Rough figures, taken from calculations and perturbed at random

{"compound": "monoclinic zirconia", "system": "vacancy-Nb pair (VO–NbZr)", "method": "approximate hybrid DFT (HSE06)", "(+2/+1) charge transition level above the VBM [eV]": 4.01}
{"compound": "hafnium oxide", "space_group": "Pca2₁, no. 29", "system": "Ca hopping between interstitial positions, polar orthorhombic, 2+ charge state", "method": "approximate DFT (r2SCAN)", "remark": "r2SCAN's barrier changed by +0.47 eV from the smaller supercell to the larger, so it may not be converged in the cell's size", "migration barrier along [0 0 1] [eV]": 3.17}